Formula, Space group, Case, Functional, Remark, Result
ZrGe2O6, C2/c, Al on Zr's site, ML-r2SCAN with HSE06 band edges, further charges may be stable, transition level above valence band (0/-1) 1.70 eV
chromium tribromide (0001)/strontium dialuminate (100), -, -, ML-r2SCAN+rVV10 with HSE06 band edges, -, valence offset (film less substrate) -0.85 eV
As2Cd, "C2/c, no. 15", "vacancy-mediated Cd self-diffusion, path: the easiest", ML-r2SCAN on a learned potential's paths, -, migration barrier 0.80 eV
Ta9Fe7S8, P4/nmm, (103) surface, ML-r2SCAN meta-GGA, -, work function 4.21 eV
YScO3, Ibca, -, ML-HSE06 hybrid DFT, -, electronic permittivity 3.71
Al4Li9N8Y, "I-42d, no. 122", -, ML-r2SCAN meta-GGA, -, mean linear thermal expansion at 300 K 11.6 ppm/K
KS, "P6_3/mmc, no. 194", (11-22) face, ML-r2SCAN+rVV10, -, surface energy 0.38 J/m2
vanadium nitride (100)/monolayer tin disulfide contact, -, -, ML-r2SCAN+rVV10 with HSE06 band edges, this method failed a lab check, electron barrier 0.14 eV
RbK2Ag3Bi2, R-3m, -, ML-r2SCAN+rVV10, -, energy of formation -0.33 eV/atom
In0.6875Ga0.3125As/In0.8125Ga0.1875As0.25P0.75 on GaSb(001), -, -, ML-HSE06+SOC, this method failed a lab check, hole barrier from the first layer into the second 0.18 eV
Li2YScC2, R3m, "C and Y on each other's sites, charge: 0", ML-r2SCAN meta-GGA, -, energy to exchange two nearby atoms 7.58 eV
IrNb2RhSn2, "Pm, no. 6", T/K = 300, ML-r2SCAN meta-GGA, -, isotopically pure lattice thermal conductivity 13.5 W/(m K)
amorphous Se79La21 oxide, -, -, an ML model of a learned potential, -, density 4.11 g/cm³
HfV2O7, Pa-3, "interstitial Fe, in the growth that favours it most", ML-r2SCAN with HSE06 band edges, further charges may be stable, formation energy with Fermi level in mid gap -0.52 eV
"a-Ta2O5–Ga2O3–GeO2–BaO (43.1 mol% Ta2O5, 19.5 mol% Ga2O3, 19.5 mol% GeO2, 17.9 mol% BaO)", -, -, ML-r2SCAN with HSE06's shift, a learned potential made the glass; this method failed a lab check, estimated Tauc gap 4.89 eV
Cl6LuNa3, "P2_1/c, no. 14", -, ML-r2SCAN and r2SCAN+rVV10, -, electronic permittivity 2.70
"a-La2O3–TiO2–ZrO2–HfO2 (23.5 mol% La2O3, 35.8 mol% TiO2, 35.8 mol% ZrO2, 4.9 mol% HfO2)", -, -, ML-r2SCAN meta-GGA, a learned potential made the glass, static dielectric constant 24.2
Ti2CCl2/monolayer hafnium diselenide contact, -, -, ML-r2SCAN+rVV10 with HSE06 band edges, this method failed a lab check, electron barrier 0.25 eV
Zn0.75Mg0.25S0.4375Se0.5625/AlAs0.5625P0.4375 heterojunction (substrate: Al0.0625Ga0.9375P(110)), -, -, ML-HSE06+SOC, this method failed a lab check, electron barrier from the first layer into the second -0.35 eV
a-Si0.63Y0.37O1.13N0.46, -, -, ML-r2SCAN meta-GGA, a learned potential made the glass, formation energy -2.66 eV/atom
BaGeMg2O9Ti2, "P2_1/m, no. 11", -, ML-r2SCAN meta-GGA, -, estimated band gap 3.45 eV
W, -, isolated Mo solute atom, ML-r2SCAN meta-GGA, -, heat of solution from its element -0.11 eV
6H-SiC(000-1)–iron germanide interface, -, -, ML-r2SCAN meta-GGA, -, interface energy 2.25 J/m²
BaPt2Ir2, I4/mmm, "neutral Ir vacancy, Ir-rich", ML-r2SCAN meta-GGA, -, defect formation energy 0.51 eV